Estimates from a network trained on simulations for materials that may not exist (not first-principles results).

We ran ML-r2SCAN meta-GGA on NbRu2Au in P4/mmm and found that its interband ε2 (1.25 eV) is 41.
When Ba2Co2Pd in C2/c is calculated with ML-r2SCAN meta-GGA, the interband ε2 (1.25 eV) is 20.
We ran ML-r2SCAN meta-GGA on AgBaY2In4 in R-3m and found that its interband ε2 (1.25 eV) is 30.
When Ba2P3Bi4 in Fmmm is calculated with ML-r2SCAN+rVV10, the interband ε2 (1.25 eV) is 19.